According to ML-r2SCAN, SrSc2S4 (Pnma, #62) has an electronic part of the relative permittivity (εel) of 6.4.

At the ML-HSE06 level, Cu2SnF8 (C2/m) shows an electronic part of the relative permittivity (εel) of 2.3.

According to ML-r2SCAN+U and HSE06, Mn2V5Pb2WO15 (I41/a, #88) has an electronic part of the relative permittivity (εel) of 5.4.

According to ML-HSE06, CoBO3 (R-3) has an electronic part of the relative permittivity (εel) of 5.0.

At the ML-PBEsol+U level, La2CuGdO6 (R-3, #148) shows an electronic part of the relative permittivity (εel) of 7.8.

At the ML-r2SCAN and r2SCAN+rVV10 level, Ba3SbI3 (I4132, #214) shows an electronic part of the relative permittivity (εel) of 4.7.

According to ML-r2SCAN and HSE06, Ba5Ca15Cu4O24 (P1, #1) has an electronic part of the relative permittivity (εel) of 3.8.

According to ML-r2SCAN, Ba3ZnH3Br5 (P-4m2, #115) has an electronic part of the relative permittivity (εel) of 3.5.

At the ML-r2SCAN level, Ca2SiZrO6 (P21/c, #14) shows an electronic part of the relative permittivity (εel) of 4.0.

At the ML-HSE06 level, Mn2TeF6 (P42/mnm, #136) shows an electronic part of the relative permittivity (εel) of 2.8.

According to ML-r2SCAN+U and HSE06, PbNi(SO4)2 (C2/m, #12) has an electronic part of the relative permittivity (εel) of 3.0.

At the ML-HSE06 level, Li3SbO4 (P4122) shows an electronic part of the relative permittivity (εel) of 3.1.

According to ML-HSE06, Ba2SnNbO6 (I4/mmm, #139) has an electronic part of the relative permittivity (εel) of 4.6.

At the ML-HSE06 level, LaSc3O6 (Pc, #7) shows an electronic part of the relative permittivity (εel) of 4.3.

According to ML-r2SCAN, C8H6CaO5 (P21/c, #14) has an electronic dielectric permittivity εel (r2SCAN meta-GGA) of 2.8.

At the ML-HSE06 level, K3Sr2ScTi4O13 (P-1, #2) shows an electronic part of the relative permittivity (εel) of 3.4.